Machine-learning estimates, not calculations

[ML-predicted r²SCAN+rVV10] tetragonal MoO2(100) grown on cubic Rb2S(110) (remark: this method failed a lab check: work of separation): ideal work of separation (W_sep) = 0.56 J/m²
[ML-predicted r²SCAN+rVV10] I4/mcm CoSn2(110) on C2/m MgMoO4(110) (remark: this method failed a lab check: work of separation): ideal work of separation (W_sep) = 0.39 J/m²
[ML-predicted r²SCAN+rVV10] cubic Pt(111) grown on trigonal GaPO4(10-12) (remark: this method failed a lab check: work of separation): ideal work of separation (W_sep) = 1.49 J/m²
[ML-predicted r²SCAN+rVV10] cubic Au(111) grown on orthorhombic V3B4(001): ideal work of separation (W_sep) = 3.54 J/m²
[ML-predicted r²SCAN+rVV10] rhombohedral SrSn2As2(0001) grown on cubic CoSi2(111): ideal work of separation (W_sep) = 0.98 J/m²
[ML-predicted r²SCAN+rVV10] rhombohedral Ba2BiSbO6(01-12) grown on cubic KCl(100): ideal work of separation (W_sep) = 0.43 J/m²
[ML-predicted r²SCAN+rVV10] cubic Rh(100) grown on monoclinic ZrTe3(10-1): ideal work of separation (W_sep) = 2.78 J/m²
[ML-predicted r²SCAN+rVV10] hexagonal ZrNi3(10-10) grown on cubic AuZn(110): ideal work of separation (W_sep) = 3.36 J/m²
[ML-predicted r²SCAN+rVV10] cubic YP(100) grown on hexagonal NiSb(10-10): ideal work of separation (W_sep) = 0.82 J/m²
[ML-predicted r²SCAN+rVV10] hexagonal Y5Ge3(10-10) grown on cubic LiTl(100): ideal work of separation (W_sep) = 1.89 J/m²
[ML-predicted r²SCAN+rVV10] interface between TiAl(101) and ZrC(110) (remark: this method has passed no lab check, and failed one on pairs that react): separation work = 3.91 J/m²
[ML-predicted r²SCAN+rVV10] cubic TbHg(100) grown on cubic MgO(100) (remark: this method failed a lab check: work of separation): ideal work of separation (W_sep) = 0.85 J/m²
[ML-predicted r²SCAN+rVV10] hexagonal InN(0001)B grown on tetragonal YVO4(100): ideal work of separation (W_sep) = 1.41 J/m²
[ML-predicted r²SCAN+rVV10] orthorhombic CaTiO3(100) grown on orthorhombic LaGaO3(001): ideal work of separation (W_sep) = 2.81 J/m²
[ML-predicted r²SCAN+rVV10] cubic ZrRh3(110) grown on cubic TiW(110) [bcc (110)]: ideal work of separation (W_sep) = 5.33 J/m²
[ML-predicted r²SCAN+rVV10] cubic GaAs(111)B grown on rhombohedral TlSbTe2(0001): ideal work of separation (W_sep) = 0.53 J/m²
[ML-predicted r²SCAN+rVV10] cubic Li2Te(110) grown on cubic BaO(100): ideal work of separation (W_sep) = 0.48 J/m²
[ML-predicted r²SCAN+rVV10] P63/mcm Zr5Ge3(10-10) on Pm-3m YPd3(100): ideal work of separation (W_sep) = 3.99 J/m²
[ML-predicted r²SCAN+rVV10] rhombohedral LiCoO2(0001) grown on cubic Rb2O(111): ideal work of separation (W_sep) = 1.11 J/m²
[ML-predicted r²SCAN+rVV10] hexagonal WC(10-10) grown on rhombohedral RbHoSe2(10-14) (remark: this method failed a lab check: work of separation): ideal work of separation (W_sep) = 0.79 J/m²
[ML-predicted r²SCAN+rVV10] hexagonal PdTe(10-10) grown on cubic HfN(100): ideal work of separation (W_sep) = 1.49 J/m²
[ML-predicted r²SCAN+rVV10] tetragonal TaP(001) grown on cubic Ti3AlC(110): ideal work of separation (W_sep) = 4.91 J/m²
[ML-predicted r²SCAN+rVV10] cubic ScPt(110) grown on cubic MgAu(111): ideal work of separation (W_sep) = 2.04 J/m²
[ML-predicted r²SCAN+rVV10] P-3m1 Sc2C(0001) on P63mc MgTe(10-10) (remark: this method failed a lab check: work of separation): ideal work of separation (W_sep) = 1.31 J/m²
[ML-predicted r²SCAN+rVV10] tetragonal Hf2Ge(112) grown on hexagonal Nb4AlC3(0001): ideal work of separation (W_sep) = 4.14 J/m²
[ML-predicted r²SCAN+rVV10] P63/mmc Mo2GaC(0001) on Fm-3m Rh(111): ideal work of separation (W_sep) = 5.84 J/m²
[ML-predicted r²SCAN+rVV10] interface between Ce(111) and Pb-terminated PbTiO3(100) (remark: this method failed a lab check: a work of adhesion's change between two substrates): separation work = 1.41 J/m²
[ML-predicted r²SCAN+rVV10] P63/mmc Tc(10-10) on Pm-3m MgAg(100): ideal work of separation (W_sep) = 2.82 J/m²
[ML-predicted r²SCAN+rVV10] Pm-3m CoAl(110) on P63mc InN(11-20) (remark: this method failed a lab check: work of separation): ideal work of separation (W_sep) = 2.27 J/m²
[ML-predicted r²SCAN+rVV10] cubic LaRh2(110) grown on cubic MgPd(110): ideal work of separation (W_sep) = 2.61 J/m²
[ML-predicted r²SCAN+rVV10] cubic HfB12(111) grown on orthorhombic Ni3B(010): ideal work of separation (W_sep) = 5.76 J/m²
[ML-predicted r²SCAN+rVV10] Cmcm BaPdS2(110) on I41/a SrMoO4(101): ideal work of separation (W_sep) = 0.85 J/m²